Compound	Method	Result
CuTe(001) on body-centered cubic W(111)	ML-r2SCAN+rVV10	work function of CuTe minus that of W 0.40 eV
A15 W(111) on TaNi3(010)	ML-r2SCAN+rVV10	work function of W minus that of TaNi3 -0.22 eV
CoSn2(110) on Ti2AlC(0001)	ML-r2SCAN+rVV10	work function of CoSn2 minus that of Ti2AlC -0.35 eV
P63/mmc Re(10-10) on Im-3m Ta(110), fit 2	ML-r2SCAN+rVV10	work function of Re minus that of Ta -0.12 eV
P63/mmc Hf(0001) on Pm-3m NdCd(110)	ML-r2SCAN+rVV10	work function of Hf minus that of NdCd 1.06 eV
P4/nmm HfSiS(001) on Fm-3m Cu(110)	ML-r2SCAN+rVV10	work function of HfSiS minus that of Cu 0.25 eV
RhSi(100) on NiSb(10-10)	ML-r2SCAN+rVV10	work function of RhSi minus that of NiSb -0.14 eV
β-Co(100) on Ta2GaC(0001)	ML-r2SCAN+rVV10	work function of Co minus that of Ta2GaC -0.51 eV
CrB4(001) on TiN(100)	ML-r2SCAN+rVV10	work function of CrB4 minus that of TiN 2.05 eV
hexagonal La(0001) on NiSi(001)	ML-r2SCAN+rVV10	work function of La minus that of NiSi -1.24 eV
PdCoO2(0001) on CoAl(111), lattice match 3	ML-r2SCAN+rVV10	work function of PdCoO2 minus that of CoAl 0.16 eV
Hf(10-10) on Ta2AlC(0001)	ML-r2SCAN+rVV10	work function of Hf minus that of Ta2AlC -1.04 eV
NdTe(100) on Al(111)	ML-r2SCAN+rVV10	work function of NdTe minus that of Al -1.06 eV
VN(100) on LaMg3(111)	ML-r2SCAN+rVV10	work function of VN minus that of LaMg3 0.67 eV
V2B3(111) on NdS(100)	ML-r2SCAN+rVV10	work function of V2B3 minus that of NdS 2.45 eV
Ti3B4(001) on NdHg(100), lattice match 4	ML-r2SCAN+rVV10	work function of Ti3B4 minus that of NdHg 0.48 eV